Machine-learning estimates, not calculations

Calculations on a substitutional As dopant adjacent to Cu at an interstitial site in silicon with ML-HSE06 yield an Eb for (As_{Si}-Cu_{i})[0] formed from As_{Si}[+1] + Cu_{i}[0] + e⁻ (energy released on pairing) of 0.43 eV.

With surrogate HSE06, we obtain for substitutional Ag on the Zr site adjacent to substitutional Sc on the Zr site in monoclinic zirconia an Eb for (Ag_{Zr}-Sc_{Zr})[−2] formed from Ag_{Zr}[−1] + Sc_{Zr}[−1] (energy released on pairing) of 0.14 eV.

Calculations on H at an interstitial site adjacent to Na at an interstitial site in zinc-blende boron arsenide with ML-estimated HSE06 yield an Eb for (H_{i}-Na_{i})[0] formed from H_{i}[−1] + Na_{i}[+1] (energy released on pairing) of 1.11 eV.

With estimated HSE06, we obtain for substitutional Ta on the Hf site adjacent to Be at an interstitial site in m-hafnium oxide an Eb for (Ta_{Hf}-Be_{i})[0] formed from Ta_{Hf}[0] + Be_{i}[0] (energy released on pairing) of 0.41 eV.